{"compound": "tetragonal ordered AlP0.5As0.5", "space_group": "P-4m2", "method": "ML-r2SCAN", "bulk modulus [GPa]": 83}
{"compound": "interface between Ta3Ca and Al2O3", "method": "ML-r2SCAN", "remark": "a learned potential made the glass; this method failed a lab check", "effective work function [eV]": 3.3}
{"compound": "Y4ScCu5Si6", "space_group": "Pca21", "method": "ML-r2SCAN", "bulk modulus [GPa]": 107}
{"compound": "rhombohedral ordered Mg1.5Zn0.5As2RuAu", "space_group": "R-3m", "method": "ML-r2SCAN", "plasma frequency [eV]": 3.3}
{"compound": "Pd20Te7(10-11)/InSe(0001) [P6_3/mmc] interface", "method": "ML-r2SCAN+rVV10", "remark": "this method failed a lab check", "work of separation [J/m²]": 0.7}
{"compound": "Hf3Sc2Nb4ZnPt6", "space_group": "Pmm2", "method": "ML-r2SCAN", "plasma frequency [eV]": 3.3}
{"compound": "hexagonal In3La5Si", "space_group": "P-62m", "system": "(10-11)-oriented surface", "method": "ML-r2SCAN", "work function [eV]": 2.9}
{"compound": "tetragonal Ba4Ge3O10", "space_group": "I4/mmm", "method": "ML-r2SCAN", "mean lattice thermal conductivity with one isotope of each element at 300 K by the Boltzmann equation in r2SCAN [W/(m K)]": 4}
{"compound": "RuAl(100)/Ba3As2O8(0001) interface, coincidence cell 2", "method": "ML-r2SCAN+rVV10 with HSE06 band edges", "remark": "this method failed a lab check", "electron barrier [eV]": 1.8}
{"compound": "orthorhombic PtSnTi", "space_group": "Pmma", "method": "ML-r2SCAN", "formation energy [eV/atom]": -0.8}
{"compound": "spinel-type MgGa2O4(001) with a Ba(110) overlayer", "method": "ML-r2SCAN+rVV10", "remark": "this method failed a lab check", "work of separation [J/m²]": 1.0}
{"compound": "Mg4Te3S", "space_group": "Pmm2", "system": "at 300 K", "method": "ML-r2SCAN+rVV10", "isotopically pure lattice thermal conductivity [W/(m K)]": 9}